Machine-learning estimates for possibly hypothetical materials (not first-principles results).

crystal  functional  interfacial distance [Å]
Bi (0001)/Ti5Si3 (10−10) interface  ML-r2SCAN+rVV10  2.0
Ir(001) on CaO(001) (rock salt structure)  ML-r2SCAN+rVV10  2.4
CuZn(110) on B-ended ZrB2(0001) (aluminium diboride structure)  ML-r2SCAN+rVV10  1.9
CuPd (110)/ZnTiO3 (0001) interface  ML-r2SCAN+rVV10  1.9
Tl(0001) on Zr-ended SrZrO3(010) (orthorhombic perovskite structure)  ML-r2SCAN+rVV10  2.7
Ni (111)/HfSi2 (111) interface  ML-r2SCAN+rVV10  1.5
RuAl (110)/NaTaO3 (010) interface  ML-r2SCAN+rVV10  2.1
Mg (0001)/WO2 (111) interface  ML-r2SCAN+rVV10  1.5
Pb (001)/Ti-ended Ti5Si3 (10−11) interface  ML-r2SCAN+rVV10  1.7
Ti (0001)/ZrN (110) interface  ML-r2SCAN+rVV10  1.9
Pb (001)/S-ended Ti2SC (0001) interface  ML-r2SCAN+rVV10  2.6
Al (001)/baddeleyite-structured ZrO2 (001) interface  ML-r2SCAN+rVV10  1.5